{"formula": "Hf4N10TeTi5", "sg": "No. 14", "xc": "ML-HSE06", "estimated band gap [eV]": 0.00}
{"formula": "BeHgSe2", "sg": "No. 137", "xc": "ML-HSE06", "estimated band gap [eV]": 1.60}